Machine-learning estimates, not calculations

α-quartz silica (P3₂21, #154), complex of arsenic incorporated on the silicon sublattice and strontium incorporated on the silicon sublattice by ML-predicted DFT-HSE06 (remark: shallow levels aren't counted) -> transition level ε(1+/2+) measured from the VBM 0.62 eV
monoclinic zirconia, interstitial arsenic diffusion, q = +3 by ML-predicted DFT-HSE06 -> migration barrier 3.04 eV
diamond cubic silicon, complex of an interstitial cobalt atom and an interstitial nitrogen atom by ML-DFT-HSE06 -> binding energy Eb (EF at midgap, positive = bound) 1.27 eV
4H-silicon carbide, interstitial cobalt diffusion, q = +1 by ML-estimated DFT-r2SCAN -> migration barrier 2.16 eV
InGaZnO4 (P2/m), Ti on In's site next to a vacancy of Zn, an ordered alloy by ML-DFT-HSE06 (remark: shallow levels aren't counted) -> transition level ε(1-/1+) measured from the VBM 0.86 eV
bixbyite scandium oxide, interstitial manganese diffusion, q = +2 by ML-estimated DFT-r2SCAN -> migration barrier 1.07 eV
rock-salt magnesium oxide, interstitial chlorine diffusion, q = -1 by surrogate DFT-r2SCAN -> migration barrier 1.49 eV
CuAu-I ordered InGaAs2 (P-4m2), Na on Ga's site next to Zr on In's site, an ordered alloy by ML-predicted DFT-HSE06 (remark: shallow levels aren't counted) -> acceptor ionization energy (1-/0) 0 eV
ordered Hf₀.₅Zr₀.₅O₂ (Pc, #7), complex of gallium incorporated on the zirconium sublattice and manganese incorporated on the zirconium sublattice, an ordered alloy by ML-predicted DFT-HSE06 (remark: shallow levels aren't counted) -> transition level ε(4-/3-) measured from the VBM 4.72 eV
hexagonal lanthanum oxide, complex of carbon incorporated on the lanthanum sublattice and sulfur incorporated on the oxygen sublattice by ML-predicted DFT-HSE06 (remark: shallow levels aren't counted) -> transition level ε(5+/7+) measured down from the CBM 4.36 eV
wurtzite GaN (P63mc), Y on Ga's site next to a vacancy of Ga by estimated DFT-HSE06 (remark: shallow levels aren't counted) -> transition level ε(3-/2-) measured from the VBM 2.21 eV
rutile germanium dioxide, interstitial boron diffusion, q = +3 by ML-DFT-r2SCAN -> migration barrier 1.04 eV